compound & space group & case & theory & result \\
\hline
ThRh$_{2}$PtC & No. 123 & - & ML-r²SCAN & lowest plasmon energy 13 eV \\
Sc2RhGe4 & Pbcn & - & ML-r²SCAN & lowest plasmon energy 17 eV \\
AgPTeO$_{6}$ & No. 163 & - & ML-r²SCAN & ab-plane effective electron mass 0.4 m0 \\
Rb$_{4}$PbO$_{4}$ & No. 2 & temperature: 300 K & ML-r²SCAN & median speed of heat-carrying phonons 1.5 km/s \\
Ba$_{3}$SiO & No. 194 & - & ML-r2SCAN+rVV10 & volume 30 Å³ per atom \\
Cr$_{2}$ZrSnO$_{6}$ & No. 146 & temperature: 300 K & ML-r2SCAN+U & lattice component of thermal conductivity (κ$_{l}$) 9 W/m-K \\
Y2MnPt7P3 & I-4m2 & - & ML-r²SCAN & unsigned degree of spin polarisation at E$_{F}$ 2 % \\
YbPtAl & No. 62 & - & ML-r²SCAN & volume 19 Å³ per atom \\
CuGaI3Cl & P1 & - & ML-HSE06 & predicted band gap with SOC 3.0 eV \\
TiNi$_{9}$Al$_{2}$ & No. 123 & - & ML-r²SCAN & intensity reflection coefficient at 633 nm 68 % \\
Cu$_{3}$Au(111)–rock salt-structured NaCl(001) interface & - & - & ML-r2SCAN+rVV10 & metal–substrate distance 2.9 Å \\
Ca$_{2}$GaGeO$_{6}$ & No. 225 & - & ML-r²SCAN & intensity reflection coefficient at 650 nm 5 % \\